formula	symmetry	method	remark	result
trigonal Ba2Cd2O2SeS	P3m1, #156	ML-r2SCAN	-	hole eff. mass 1.17 m_e
LaAgW2O8	C2/m	ML-r2SCAN	-	effective mass of electrons 2.59 m_e
Ca0.5Pb0.5HfO3/BaSnO3 on Ba0.5Ca0.5HfO3(001)	-	an ML model of a dielectric-dependent hybrid with spin–orbit coupling	this method failed a lab check	band offset CBM(BaSnO3) − CBM(Ca0.5Pb0.5HfO3) -2.71 eV
Si25.1Mg12.4O62.5 glass	-	an ML model of a learned potential	-	density 2.42 g/cm^3